Properties predicted by machine learning for materials that may not exist

Lu3Gd3C4O12 in P-1, no. 2 / ML-r²SCAN+rVV10 shifted to the HSE06 gap / theoretical maximum power conversion efficiency of a 0.5 μm thick solar cell from direct absorption 1 %
Sn2In3S2 in R-3m, no. 166, neutral Sn-site vacancy (V_Sn), Sn-rich / ML-r²SCAN / Δμ_tot 0.0 μB
Zn4CaMg5 in P4/mmm, no. 123 / ML-r²SCAN / rms Fermi velocity ⟨v_F²⟩^(1/2) 10 ×10⁵ m/s
MgZrAu2 in Fm-3m / ML-r²SCAN / lowest principal unscreened plasma frequency 5.2 eV